crystal; space group; case; functional; remark; result
N4OY5; Immm, No. 71; -; ML-r2SCAN meta-GGA; -; bulk elastic modulus 169 GPa
indium (In); I4/mmm, No. 139; dilute solid solution of magnesium; ML-r2SCAN meta-GGA; -; solution energy relative to the elemental solute -0.02 eV
FrLaO8S2; P-3, No. 147; -; ML-r2SCAN+U; -; electron effective mass m* 22.6 m₀
GdMo16O44; P1, No. 1; -; ML-HSE06 hybrid DFT; -; predicted band gap 0.70 eV
I4/m XeIF7(001) on Pa-3 MgTe2(110); -; -; ML-r2SCAN+rVV10 with HSE06 band edges; -; valence band step from the substrate to the film -3.16 eV
Al4FeGa6Y7; C2/m, No. 12; -; ML-r2SCAN meta-GGA; -; formation enthalpy -0.62 eV per atom
magnesium selenide (MgSe); P6_3mc, No. 186; sulfur replacing selenium; ML-DD-RSH-CAM; further charges may be stable; E(1+/0) - E_VBM 0.52 eV
amorphous Sb46Sn40Al14 oxide; -; -; ML-r2SCAN+rVV10; a learned potential made the glass; dens. 5.91 g cm⁻³
CsMo3Br3Zn4; P-31c; -; ML-r2SCAN+U+rVV10; without LO-TO splitting; highest optical phonon frequency at Γ 316 1/cm
amorphous SiO2/HfO2 stack with an oxide layer whose cations are 50% holmium and 50% scandium; -; -; ML-r2SCAN meta-GGA; "a learned potential made the glass; this method failed a lab check; the HfO2 is largely crystalline"; Vt shift -0.247 V
GaMnPo2; P-6m2, No. 187; -; ML-r2SCAN, quasi-harmonic to first order; -; r2SCAN-calculated average linear thermal expansivity at T = 300 K 14.8 ×10⁻⁶ K⁻¹
CuH2; I-42d, No. 122; -; ML-r2SCAN meta-GGA; -; bulk elastic modulus 51.4 GPa